Machine-learning estimates for materials that may not exist (not simulated directly):

ML-DFT (r2SCAN) gives LiNb2O3(OH) [P21/m] an energy offset between the first and second valence bands of 0.092 eV. ML-DFT (r2SCAN) predicts that Y2RuIrSn [Imm2] has a smallest principal Drude plasma energy ħω_p of 2.50 eV.